crystal & space group & system & functional & remark & result \\
\hline
Al$_4$BaS$_7$ & Pmn2$_1$, #31 & substitutional N on the S site, in the growth that favours it most & ML-r2SCAN with HSE06 band edges & further charges may be stable & formation energy with Fermi level in mid gap 0.92 eV \\
Be$_3$Ti$_5$ & I4/mcm, #140 & neutral Ti vacancy, Ti-rich & ML-GGA-PBEsol & - & defect formation energy 2.51 eV \\
ZnHgS$_2$ & Pna2$_1$, #33 & Zn vacancy, in the growth that favours it most & ML-r2SCAN+rVV10 with HSE06 band edges & further charges may be stable & formation energy with Fermi level in mid gap 1.57 eV \\
C$_2$H$_6$MnO$_6$V$_2$ & P$\bar{1}$, #2 & - & ML-r2SCAN+rVV10 & without LO-TO splitting & top optical phonon 3520 cm⁻¹ \\
tungsten-titanium-hafnium-boron metallic glass (59 at.% W, 8 at.% Ti, 4 at.% Hf and 29 at.% B) & - & - & ML-r2SCAN meta-GGA & a learned potential made the glass & formation energy 0.02 eV/atom \\
Sc$_2$AuAgO$_4$ & Pbcm, #57 & - & ML-r2SCAN+rVV10 & - & mean electron mass 0.89 electron masses \\
Ti & P6$_3$/mmc, #194 & manganese dissolved at low concentration & ML-r2SCAN meta-GGA & - & heat of solution from its element 0.12 eV \\
a-(Ti$_{0.76}$Zr$_{0.24}$)O$_2$ & - & - & ML-r2SCAN with HSE06's shift & a learned potential made the glass; this method failed a lab check & predicted Tauc gap 4.08 eV \\
RbInUCl6 & Imm2 & - & ML-r2SCAN+U+rVV10 & - & mean electron mass 21.8 electron masses \\
ScGdBa$_4$O$_8$ & Cmmm, #65 & - & ML-r2SCAN meta-GGA & - & hole mass 2.30 m_e \\
cubic TaN(100)/cubic BAs(110), coincidence cell 2 & - & - & ML-r2SCAN+rVV10 & this method failed a lab check & work of separation 1.77 J/m² \\
SnS$_2$ monolayer in contact with Zn(10$\bar{1}$0) & - & - & ML-r2SCAN+rVV10 with HSE06 band edges & this method failed a lab check & electron barrier 0.18 eV \\
tetragonal Sr$_2$ZnN$_2$(001) with a tetragonal Ti$_5$Si$_4$(001) overlayer & - & - & ML-r2SCAN+rVV10 with HSE06 band edges & this method failed a lab check & electron barrier 0.27 eV \\
MgAgF$_5$ & P$\bar{1}$, #2 & - & ML-r2SCAN meta-GGA & - & bulk modulus 40.0 GPa \\
IrCaBaO$_4$ & P3m1, #156 & - & ML-HSE06 hybrid DFT & - & predicted band gap 0.78 eV \\
amorphous Al64K22Sr14 oxide & - & - & ML-r2SCAN+rVV10 & a learned potential made the glass & density 2.93 g/cm³ \\
Tb$_2$O$_2$Te & I4/mmm, #139 & (001) slab & ML-r2SCAN meta-GGA & 4f levels left out & ionization potential 6.21 eV \\
amorphous germanium-tellurium-sulfur (34 at.% Ge, 27 at.% Te and 39 at.% S) & - & - & ML-r2SCAN with HSE06's shift & a learned potential made the glass; this method failed a lab check & predicted Tauc gap 0.97 eV \\
Hf$_2$MnSr$_3$O$_9$ & P$\bar{3}$m1, #164 & - & ML-r2SCAN+U and HSE06 & - & static permittivity 32.0 \\
ZrPd$_3$/Ge(110) stack & - & - & ML-r2SCAN meta-GGA & - & interface energy 0.86 J/m² \\
Ti$_2$Li$_6$O$_7$ & P$\bar{1}$, #2 & - & ML-r2SCAN meta-GGA & without LO-TO splitting & top optical phonon 765 cm⁻¹ \\
C$_3$H$_{10}$NI & P2$_1$/m, #11 & (110) slab & ML-r2SCAN+rVV10 & - & surface energy 0.13 J/m² \\
ZrSc$_5$Cu$_3$Si$_2$Ir & P$\bar{3}$m1, #164 & (0001) slab & ML-r2SCAN meta-GGA & - & surface energy 1.47 J/m² \\
Ga2Cu2Pd3Pt3 & R-3m & (0001) surface & ML-r2SCAN meta-GGA & - & work function 4.97 eV \\